Values estimated by a neural network

Task: estimate the ML-r2SCAN meta-GGA result for Ag4Se4Si (I-4, no. 82).
Answer: largest thickness coupling k2 1.9 %

Task: estimate the ML-r²SCAN+rVV10 and r²SCAN result for Sr3P4 (Fdd2).
Answer: largest thickness coupling k2 0.3 %

Q: What does ML-r²SCAN+rVV10 and r²SCAN give for SeTe2Y2 (Cc, no. 9)?
A: The largest thickness coupling k2 is 1.0 %.

Q: What does ML-r2SCAN meta-GGA give for CdHfIn2N4 (I-42m, no. 121)?
A: The largest thickness coupling k2 is 0.9 %.

Task: estimate the ML-r²SCAN+rVV10 and r²SCAN result for Ag2Br2CoS (Cmc21, no. 36).
Answer: largest thickness coupling k2 1.5 %

Q: What does ML-r2SCAN meta-GGA give for AcMg2NbO6 (P63mc, no. 186)?
A: The largest thickness coupling k2 is 1.4 %.

Task: estimate the ML-r²SCAN+U and HSE06 result for O32PdZr15 (P1, no. 1).
Answer: largest thickness coupling k2 2.3 %

Q: What does ML-r²SCAN+rVV10 and r²SCAN give for Ag4Li2Se4Si2Te4Zn (Cm, no. 8)?
A: The largest thickness coupling k2 is 0.5 %.

Q: What does ML-r²SCAN+rVV10 and r²SCAN give for ordered InSb0.5P0.5 (P4212, no. 90)?
A: The largest thickness coupling k2 is 0.0 %.

Q: What does ML-r²SCAN and HSE06 give for AsCu2O7V (Cm, no. 8)?
A: The largest thickness coupling k2 is 5.1 %.

Q: What does ML-r2SCAN meta-GGA give for dilead trioxide (Pb2O3) (Fdd2, no. 43)?
A: The largest thickness coupling k2 is 2.4 %.

Q: What does ML-r²SCAN and HSE06 give for AlBCoCuO5 (P4bm, no. 100)?
A: The largest thickness coupling k2 is 1.1 %.

Task: estimate the ML-r2SCAN meta-GGA result for ordered Sn0.025Ge0.625Si0.35 (P-4, no. 81).
Answer: largest thickness coupling k2 0.0 %

Q: What does ML-r²SCAN+rVV10 and r²SCAN give for Be2MgTe3 (P1, no. 1)?
A: The largest thickness coupling k2 is 0.1 %.

Task: estimate the ML-r²SCAN+rVV10 and r²SCAN result for BiGeS4 (P21212, no. 18).
Answer: largest thickness coupling k2 0.1 %

Q: What does ML-r2SCAN meta-GGA give for Ga2O14Sn4Sr3 (P321, no. 150)?
A: The largest thickness coupling k2 is 0.3 %.

Q: What does ML-r²SCAN+rVV10 and r²SCAN give for kesterite Ag2SnTe4Zn?
A: The largest thickness coupling k2 is 0.1 %.

Q: What does ML-r2SCAN meta-GGA give for Na2O2SiTe2Zn (C2, no. 5)?
A: The largest thickness coupling k2 is 2.7 %.

Task: estimate the ML-r2SCAN meta-GGA result for CdCu2Se2SiTe2 (Fmm2, no. 42).
Answer: largest thickness coupling k2 0.2 %

Q: What does ML-r²SCAN+rVV10 and r²SCAN give for Ag3NbTe4 (P-43m, no. 215)?
A: The largest thickness coupling k2 is 0.6 %.

Task: estimate the ML-r²SCAN and HSE06 result for AsCu2S7V (Cm, no. 8).
Answer: largest thickness coupling k2 1.3 %

Task: estimate the ML-r2SCAN meta-GGA result for F6InNaSr (P42nm, no. 102).
Answer: largest thickness coupling k2 0.1 %

Task: estimate the ML-r2SCAN meta-GGA result for Mg2ReOF6 (Cc).
Answer: largest thickness coupling k2 0.6 %

Q: What does ML-r²SCAN+rVV10 and r²SCAN give for Ag3TaSe4 (P-43m)?
A: The largest thickness coupling k2 is 0.4 %.

Q: What does ML-r2SCAN meta-GGA give for MgCu2WO6 (R3)?
A: The largest thickness coupling k2 is 3.9 %.

Task: estimate the ML-r2SCAN meta-GGA result for Sb10Si7Sr (P1, no. 1).
Answer: largest thickness coupling k2 2.2 %

Task: estimate the ML-r2SCAN meta-GGA result for CaGa2N4Si (I-42m, no. 121).
Answer: largest thickness coupling k2 2.5 %

Task: estimate the ML-r2SCAN meta-GGA result for AgBiCr2O8 (I-4, no. 82).
Answer: largest thickness coupling k2 0.6 %

Task: estimate the ML-r2SCAN meta-GGA result for AgAlO4Zn2 (I-42m, no. 121).
Answer: largest thickness coupling k2 2.4 %

Task: estimate the ML-r2SCAN meta-GGA result for Cs3FS (R3, no. 146).
Answer: largest thickness coupling k2 2.1 %

Q: What does ML-r²SCAN+U and HSE06 give for CaO8Rh4Zn (F-43m, no. 216)?
A: The largest thickness coupling k2 is 0.3 %.

Q: What does ML-r2SCAN meta-GGA give for CdCu2S2Se2Si (Fmm2, no. 42)?
A: The largest thickness coupling k2 is 0.8 %.